Machine-learning estimates for possibly hypothetical materials (not calculations):

When Zr3IrPd13Pt2 [Cmcm] is calculated with ML-r2SCAN, the bulk modulus is 198 GPa.
When YScPt2Mg [Imm2] is calculated with ML-r2SCAN, the bulk modulus is 107 GPa.
When Ti9Mn2V3Cu6P16 [C2/m] is calculated with ML-r2SCAN, the bulk modulus is 139 GPa.
When Zn3CdInCuSe6 [Cm] is calculated with ML-r2SCAN, the bulk modulus is 60 GPa.